Neural-network predictions for known or invented materials.

Crystal; Space group; Method; Estimated band gap [eV]
KReBr6; C2/m; ML-HSE06; 0.2
HgF3; Pmn21; ML-HSE06+D3; 1.7
SrLaGa3Se7; I-42d; ML-HSE06; 2.7
tetragonal C4LaN8RbZr; I-4, tetragonal; ML-HSE06; 4.1
Ba6Ra4Ti5Pb5O30; P21; ML-HSE06; 2.2
Ra2CdO4; I41/amd; ML-HSE06; 1.7
cubic Hg3O12SrTi4; Im-3, cubic; ML-HSE06; 3.0
monoclinic Cl2S2U; C2/m, monoclinic; ML-HSE06; 2.5
monoclinic As2Cd2MgO8; P21/c, monoclinic; ML-HSE06; 4.1
AlPa4Se3; Pm-3m; ML-HSE06; 0.0
triclinic As2CaMgO7; P-1, triclinic; ML-HSE06; 5.5
monoclinic AsH2O3RbSe; Cm, monoclinic; ML-HSE06; 4.1
monoclinic InSbSe; Pm, monoclinic; ML-G0W0 with spin-orbit coupling; 1.6
orthorhombic ordered BeHg0.5Zn0.5S2; Pmn21, orthorhombic; ML-HSE06; 3.2
monoclinic LiSH·H2O; C2/m, monoclinic; ML-HSE06; 5.4
monoclinic Al2Li3LuO6; P21/c, monoclinic; ML-HSE06; 6.2
monoclinic LaTe6Tl3Y2; C2/m, monoclinic; ML-HSE06; 1.1
tetragonal Ni2O5Se; I41/amd, tetragonal; ML-HSE06; 3.1
Li2Ni3Si; R-3m; ML-HSE06; 0.0
orthorhombic H8N14Se4Si; Cmc21, orthorhombic; ML-HSE06; 3.8
triclinic Fe7Lu2O46Re7Y14Zn; P-1, triclinic; ML-HSE06; 1.4
triclinic Cl2Li3Na3OSe; P-1, triclinic; ML-HSE06; 4.2
Cr6W4O15; C2/m; ML-HSE06; 1.2
monoclinic AlCoPd3; C2/m, monoclinic; ML-HSE06; 0.0